Surrogate-model predictions

| crystal | space group | system | method | remark | result |
|---|---|---|---|---|---|
| ZnO | P63mc | N_int with charge -3, wurtzite | estimated r2SCAN | - | migration barrier 1.65 eV |
| wurtzite BeO | P63mc | B_Be-Ni_i pair | ML-estimated HSE06 | - | binding energy (positive if they attract) (Fermi level at the conduction band's bottom) 0.46 eV |
| zinc-blende Si₀.₅Ge₀.₅ | - | F in an interstitial position complexed with vanadium in an interstitial position, an ordered alloy | estimated HSE06 | - | binding energy (positive if they attract) (Fermi level at the conduction band's bottom) 0.59 eV |
| Si-I | - | N at a Si site beside Ag on the Si site | surrogate HSE06 | - | binding energy at E_F = the valence band's top 1.44 eV |
| HfO2 | Pca21 | diffusing Fe interstitials, q = +3, polar orthorhombic | estimated r2SCAN | - | rate-limiting migration barrier 2.63 eV |
| α-quartz GeO2 | P3121 | Mo on the Ge sublattice immediately neighbouring the Ag_Ge substitutional defect | estimated HSE06 | shallow levels aren't counted | distance of the -2/-3 level below the conduction band 0.53 eV |
| CdTe | F-43m | Cd-site Ge with an adjacent Cd vacancy in the 0 charge state, zinc-blende | surrogate r2SCAN | - | hopping barrier for long-range diffusion 1.71 eV |
| wurtzite GaN | P63mc | single Cu interstitial adjacent to Sn occupying one Ga site | ML-estimated HSE06 | - | complex binding energy for total charge 0 0.83 eV |